Output of a DFT surrogate for materials that may not exist:

ML-r²SCAN+rVV10 run on Ti3Sb2As4O18F6 in Cc, (001) surface, from the bulk band edges finished: ionization potential (IP) = 9.41 eV
ML-r2SCAN run on gadolinium palladium silicide GdPd2Si2 in I4/mmm, No. 139 finished: formation energy = -0.95 eV/atom
ML-r2SCAN run on ordered Zr2.5Ti0.5Nb5Ni4 in Immm, No. 71 finished: Drude plasma frequency = 2.79 eV
ML-r²SCAN+rVV10 run on Rb24Sn3Sb8As4 in Fd-3m, No. 227 finished: hole effective mass mp* = 4.3 m₀
ML-r2SCAN run on SrInS2F in P4/mmm, No. 123 finished: electron effective mass m* = 0.213 m₀
ML-r²SCAN+rVV10 run on a-SiHfOxNy (Si:Hf = 70:30, O:N = 57:43) (remark: a learned potential made the glass) finished: density = 4.89 g/cm³
ML-GW (G0W0@r²SCAN) run on BaSrSc2B2O8 in Pnma finished: estimated VBM–CBM gap = 6.78 eV
ML-r2SCAN run on amorphous SiO2/HfO2 with an oxide layer of 75% Sr and 25% W (remark: a learned potential made the glass; this method failed a lab check; the HfO2 is largely crystalline) finished: threshold voltage shift = -0.915 V